Neural-network predictions for materials that may not exist (not calculations).

According to ML-r2SCAN meta-GGA, the (02-21) facet of Ba2Sc15Al2 intermetallic (space group R-3m, No. 166) has an E_surf of 0.98 J/m2.

At the ML-r2SCAN meta-GGA level, HfAgTl2 (space group I4/mmm) shows a predicted bandgap of 0.00 eV.

At the ML-r2SCAN on a learned potential's paths level, Sn migration by the vacancy mechanism in SnPdSe3O8 (space group Pnma) (charge: 2, path: the easiest) shows an activation energy for migration of 2.04 eV.

According to ML-r2SCAN+rVV10, a Pt(001) coating on PbF2(111) (remark: this method failed a lab check) has a reversible work per unit area to separate the interface into two free surfaces of 0.84 J/m2.

According to ML-HSE06 + spin-orbit coupling, an AlGaAs (Al content 37.5%)/InP heterostructure on a (110) GaAs substrate (remark: this method failed a lab check) has a valence band lineup (Al0.375Ga0.625As measured from InP) of 0.02 eV.

According to an ML model of a dielectric-dependent hybrid + spin-orbit coupling, a Na0.5Ag0.5NbO3/NaTa0.5Sb0.5O3 heterostructure on a (001) NaNb0.75Sb0.25O3 substrate (remark: this method failed a lab check) has a conduction band lineup (NaTa0.5Sb0.5O3 measured from Na0.5Ag0.5NbO3) of 1.47 eV.

According to ML-r2SCAN meta-GGA, the scandium cadmium oxide Sc2CdO (space group P6_3/mmc, No. 194) has a bulk resistivity at room temperature of 35.0 uOhm cm.

At the ML-r2SCAN with HSE06 band edges level, Ta on Hf's site in La2Hf2O7 (space group Fd-3m) (in the growth that favours it most) (remark: further charges may be stable) shows a formation energy for EF in the middle of the band gap of -0.61 eV.

According to ML-DD-RSH-CAM, interstitial H in RbBSe3 (space group P21/c) (remark: further charges may be stable) has a (0/-) defect level above the top of the valence band of 1.39 eV.

According to ML-G0W0 with spin-orbit coupling, Ge1 Hf3 O8 (space group P-4m2, No. 115) has a predicted bandgap of 6.84 eV.

At the ML-r2SCAN meta-GGA level, Co2 Fe8 Rh2 W1 Zn2 (space group Imm2, No. 44) shows a shear modulus of elasticity of 78 GPa.

According to ML-r2SCAN meta-GGA, B14 Ir15 Rb7 Ru2 (space group Imma, No. 74) has a bulk modulus B of 78 GPa.

At the ML-r2SCAN meta-GGA level, C1 F1 K1 O3 Sr1 (space group P-6m2, No. 187) (remark: without LO-TO splitting) shows an ω_max(Γ) of 1446 1/cm.

At the ML-r2SCAN with HSE06 band edges level, AuGa on Si(110), with segregated W (remark: this method failed a lab check) shows a Schottky barrier height for electrons of 0.66 eV.

At the ML-r2SCAN on a learned potential's paths level, O migration by the vacancy mechanism in SrZrO3 (space group Imma) (charge: -2, path: the easiest) shows an activation energy for migration of 0.55 eV.

At the ML-r2SCAN meta-GGA level, Bi1 F9 Mg1 Si1 (space group R3c, No. 161) shows an average electron effective mass of 1.82 m_0.